Approximate values: calculated results with some random noise added.

The short answer is that the approximate r²SCAN+rVV10 unrelaxed work of separation W_sep for an Ir(111) contact to 1L MoSi2N4 is about 0.2 J/m2.
For the ΔE relative to the closest pair (lowest found, q = 0, d = 4.7 Å) for the complex formed by Si at the Ga position and C at the As position in zinc blende GaAs (F-43m), the approximate r2SCAN meta-GGA value is about 0.2 eV.
At the approximate HSE06 hybrid DFT level, the pairing energy (isolated defects minus complex) for As_Si¹⁺ + Vac_O⁰ -> (As_Si–Vac_O)¹⁺ for As on Si's site next to a vacancy of O in α-quartz SiO2 (P3221) (remark: the host may rearrange around As_Si–v_O(+1)) is about 2.6 eV.
The approximate HSE06 hybrid DFT value of the pairing energy (isolated defects minus complex) for neutral pair from neutral constituents for the complex formed by In at the Hf position and Al at the Hf position in monoclinic HfO2 (P21/c) (remark: the host may rearrange around Al_Hf–In_Hf(0)) is 1.57 eV.
Property: barrier height for holes going from InAs0.75P0.25 to InAs0.5625P0.4375; system: the InP0.25As0.75/InP0.4375As0.5625 interface, coherently strained to (001)-oriented InAs0.5625P0.4375; approximate HSE06 + spin-orbit coupling value: -0.1 eV.
Property: change in band offsets (germanium relative to silicon); system: Sn in place of Ge or Si at the interface of Ge on Si(110) (0.8×10¹⁴ per cm²); approximate r2SCAN meta-GGA value: about 0.00 eV.
Estimated pairing energy (isolated defects minus complex) for F_O¹⁺ + Y_Ti⁰ -> (F_O–Y_Ti)¹⁺ for F on O's site next to Y on Ti's site in anatase TiO2 (I41/amd) (approximate HSE06 hybrid DFT): 0.39 eV.
If approximate HSE06 hybrid DFT is used for Sn in place of Ge or Si at the interface of Ge on Si0.25Ge0.75(001) (1.59×10¹⁴ per cm²) (remark: the alloy is an ordered stand-in), the resulting segregation energy E_seg from the Si0.25Ge0.75 interior is -0.01 eV.
According to approximate r²SCAN (Ansatz, unrelaxed, k points: 4), the E_seg relative to the bulk for B for Si in plane 1 (site 1, with 1 Ti and 4 Si as neighbours) at a contact of amorphous Ti0.50Si0.50 on Si, sample 10 equals about -0.7 eV.
For the pairing energy (isolated defects minus complex) for neutral pair from neutral constituents of a vacancy of O next to a vacancy of O in θ-Al2O3 (C2/m), approximate HSE06 hybrid DFT yields 0.08 eV.
The table lists the approximate r2SCAN meta-GGA ΔE relative to the closest pair (lowest found, q = 0, d = 5.01 Å) for the complex formed by S at the As position and Be at the Ga position in CuAu-I ordered InGaAs2 (ordered alloy phase) as 0.1 eV.
For a system consisting of a VSe2 contact to 1L MoS2, the approximate r²SCAN+rVV10 unrelaxed work of separation W_sep is about 0.3 J/m2.
The 3D migration barrier obtained with approximate HSE06 hybrid DFT for Be_i diffusion in SrTiO3 (I4/mcm, tetragonal, doubly positive) is about 1.4 eV.
The transition level ε(1+/2+) measured from the VBM obtained with approximate HSE06 hybrid DFT for Al on Si's site next to N on O's site in α-quartz SiO2 (P3221) (remark: the host may rearrange around Al_Si–N_O(+2)) is 0.88 eV.
Within the approximate r²SCAN+rVV10 with HSE06 band edges approximation, the barrier height for holes going from Mo0.75W0.25S2 to AlOCl for a bilayer with AlOCl on top of W0.25Mo0.75S2 (remark: this method failed a lab check: barrier for holes) takes the value 2.69 eV.
Approximate HSE06 hybrid DFT | Sn in place of Ga or In at the interface of In0.5Ga0.5As on InP(001) (1.43×10¹⁴ per cm²) | partitioning energy (bulk In0.5Ga0.5As minus bulk InP) | about -0.18 eV
The transition level ε(0/1+) measured from the VBM that approximate HSE06 hybrid DFT assigns to the complex formed by a Si vacancy defect and Mg at the Si position in 4H-SiC (remark: Mg_Si–v_Si(0) can rearrange into a lower defect; Mg_Si–v_Si can rearrange into a lower defect) is 0.1 eV.
